- PrAuSr [P63/mmc]: ML-r²SCAN imaginary part of the interband dielectric function at 1.25 eV 22.8